Calculated results with some random noise added

crystal & symmetry & system & functional & remark & result \\
\hline
monoclinic ZrO2 & P21/c & Hf on Zr's site next to Y on Zr's site & approximate hybrid DFT (HSE06) & - & E_bind (neutral defects, isolated defects minus complex) -0.05 eV \\
HfO2 & Pca21 & La on Hf's site next to Ta on Hf's site & approximate hybrid DFT (HSE06) & some electrons of La_Hf–Ta_Hf(-4) may be the host's own; La_Hf–Ta_Hf(-4) may not be converged; some electrons of Ta_Hf(-3) may be the host's own & E_bind (La_{Hf}′ + Ta_{Hf}′′′ ⇌ (La_{Hf}-Ta_{Hf})′′′′, isolated defects minus complex) -0.28 eV \\
HfZrO4 & Pc & Sc on Hf's site next to a vacancy of O, an ordered alloy & approximate hybrid DFT (HSE06) & - & E_bind (Sc_{Hf}′ + V_{O}• ⇌ (Sc_{Hf}-V_{O})×, isolated defects minus complex) 0.29 eV \\
HfSiO4 & I41/amd & Si on Hf's site next to a vacancy of Hf & approximate hybrid DFT (HSE06) & Si_Hf–v_Hf(-4) may not be converged; v_Hf(-4) may not be converged & E_bind (Si_{Hf}× + V_{Hf}′′′′ ⇌ (Si_{Hf}-V_{Hf})′′′′, isolated defects minus complex) 3.56 eV \\
zinc oxide (ZnO) & - & N substitutional on O paired with Li at an interstitial site & approximate hybrid DFT (HSE06) & - & E_bind (neutral defects, isolated defects minus complex) 1.8 eV \\
Si2N2O & Cmc21 & Al on Si's site next to B on Si's site & approximate hybrid DFT (HSE06) & - & E_bind (Al_{Si}′ + B_{Si}× ⇌ (Al_{Si}-B_{Si})′, isolated defects minus complex) 0.19 eV \\
α-quartz SiO2 & P3221 & N on O's site next to Zr on Si's site & approximate hybrid DFT (HSE06) & - & E_bind (neutral defects, isolated defects minus complex) -0.25 eV \\
4H-SiC & - & Si antisite on the C site paired with a missing C atom & approximate hybrid DFT (HSE06) & Si_C–v_C can rearrange into a lower defect & E_bind (Si_{C}× + V_{C}× ⇌ (Si_{C}-V_{C})×, isolated defects minus complex) 1.08 eV \\